ML-r²SCAN+rVV10 predicts that the (010) face of rubidium chromium tin telluride (RbCrSnTe₃) (space group #11) has an IP of 3.95 eV.

ML-r²SCAN gives Hf3Mo2Pt2Si (space group Cmcm) a shear modulus G of 88 GPa.

ML-r²SCAN predicts that V(Ag)⁰ in silver niobium tantalum sulfide (AgNbTaS₅) (space group #36) (Ag-rich) has a defect formation enthalpy ΔHf of 0.61 eV.

ML-r²SCAN+rVV10 predicts that bilayer SnBi2S4 (remark: this method failed a lab check) has a work of adhesion (Wad) of 0.280 J m-2.

an ML model of a dielectric-dependent hybrid + SOC predicts that YInO3/BiInO3 on PbZr0.75Sn0.25O3(001) (remark: this method failed a lab check) has a CBO (BiInO₃ relative to YInO₃) of -0.49 eV.

ML-HSE predicts that the (213) surface of KMn2Cl5 (space group I4/mcm) (from the bulk band edges) has an IP of 7.53 eV.

ML-HSE gives the GaNO(20-1) surface (space group #12) (from the bulk band edges) an IP of 7.19 eV.

ML-r²SCAN+rVV10 gives the Nb₂AgSe₂S₄(11-1) surface (space group #12) a work function of 5.56 eV.

ML-r²SCAN+rVV10 gives potassium barium indium phosphide (KBaInP₂) (space group #57) a hole effective mass mp* of 0.85 m_0.

ML-r²SCAN gives amorphous SiO2/HfO2 with an oxide layer of Tb (remark: a learned potential made the glass; this method failed a lab check; the HfO2 is largely crystalline) a ΔVth of -0.410 V.

ML-r²SCAN predicts that the OSnTe(110) surface (space group #10) has a ΔE_OH* (r2SCAN) of 0.35 eV.

ML-r²SCAN predicts that tantalum zinc carbide (Ta₄Zn₂C) (space group #163) has a bare plasma frequency ωpl of 2.72 eV.